ML estimates for real and hypothetical materials (not calculations):

Calculations on tetragonal Li12Rb3KSi4O16 (I4/m) with ML-DD-r2SCANH yield an estimated band gap of 8.89 eV. Calculations on triclinic Hf3La4O12 (P1) with ML-hybrid DFT (HSE06) yield an estimated band gap of 5.66 eV. With ML-hybrid DFT (HSE06), we obtain for triclinic V11H18EuCl2N4O3 (P-1) an estimated band gap of 0.23 eV. Calculations on CdPuO2(TeO3)2 (P21/c) with ML-hybrid DFT (HSE06) yield an estimated band gap of 3.27 eV. Calculations on cubic SiAs4Se8 (F-43m) with ML-DD-RSH-CAM with spin-orbit coupling yield an estimated band gap of 0.94 eV. With ML-hybrid DFT (HSE06), we obtain for MgSc4Te2S5 (R-3m) an estimated band gap of 1.26 eV. Calculations on trigonal SrBa2Fr2O4 (P3m1) with ML-hybrid DFT (HSE06) yield an estimated band gap of 2.45 eV. With ML-hybrid DFT (HSE06), we obtain for monoclinic TiSr3As2O9 (C2) an estimated band gap of 3.16 eV. With ML-hybrid DFT (HSE06), we obtain for C28H24N6 (P-1) an estimated band gap of 3.16 eV. With ML-hybrid DFT (HSE06), we obtain for monoclinic Sn2Cu2CaSrS4 (Pm) an estimated band gap of 0.84 eV. Calculations on triclinic Sc2GeSe5 (P-1) with ML-hybrid DFT (HSE06) yield an estimated band gap of 1.54 eV. Calculations on Li5Al2VS8 (P-42m) with ML-GW (G0W0@r2SCAN) yield an estimated band gap of 3.29 eV. Calculations on V2W3O12 (Cmm2) with ML-hybrid DFT (HSE06) yield an estimated band gap of 1.66 eV. Calculations on Sr14InGa3O20 (Cm) with ML-hybrid DFT (HSE06) yield an estimated band gap of 4.05 eV. Calculations on cubic NbZrSr2O6 (Fm-3m) with ML-hybrid DFT (HSE06) yield an estimated band gap of 0.00 eV. Calculations on triclinic WAlSrNaO6 (P1) with ML-hybrid DFT (HSE06) yield an estimated band gap of 4.27 eV. Calculations on Ti3B4MoAs3Ir4 (I-43m) with ML-hybrid DFT (HSE06) yield an estimated band gap of 0.06 eV. With ML-hybrid DFT (HSE06), we obtain for monoclinic Y2Mn3CuTe2 (Cm) an estimated band gap of 0.00 eV. Calculations on tetragonal boron monoxide (I-42d) with ML-hybrid DFT (HSE06) yield an estimated band gap of 4.48 eV. With ML-hybrid DFT (HSE06), we obtain for orthorhombic GaCoLa2O6 (Pmma) an estimated band gap of 3.27 eV. Calculations on C10H13N3O7 (P21) with ML-hybrid DFT (HSE06) yield an estimated band gap of 4.25 eV. Calculations on rhombohedral MgLaCaSbO6 (R3) with ML-G0W0 with spin-orbit coupling yield an estimated band gap of 6.41 eV. Calculations on orthorhombic PdGa12VMgSe6 (Pmmn) with ML-hybrid DFT (HSE06) yield an estimated band gap of 0.00 eV. With ML-hybrid DFT (HSE06), we obtain for triclinic AlSbO4·H2O (P-1) an estimated band gap of 4.57 eV. Calculations on tetragonal YNaS4 (P4/nbm) with ML-G0W0 with spin-orbit coupling yield an estimated band gap of 2.44 eV. With ML-hybrid DFT (HSE06), we obtain for tetragonal Ba4SiSe2 (I4_1/amd) an estimated band gap of 0.17 eV. Calculations on SrSb2Te3S3 (C2/m) with ML-hybrid DFT (HSE06) yield an estimated band gap of 0.95 eV. With ML-G0W0 with spin-orbit coupling, we obtain for tetragonal Al2Mg3As4 (I-42m) an estimated band gap of 2.10 eV. Calculations on triclinic HfSr21Te7S17 (P-1) with ML-hybrid DFT (HSE06) yield an estimated band gap of 1.58 eV. Calculations on LiBaGaAs2 (C2/m) with ML-hybrid DFT (HSE06) yield an estimated band gap of 0.81 eV. With ML-hybrid DFT (HSE06), we obtain for triclinic C14H13AgN2O10 (P-1) an estimated band gap of 3.13 eV. With ML-hybrid DFT (HSE06), we obtain for AgLi2F6 (P21/c) an estimated band gap of 2.27 eV.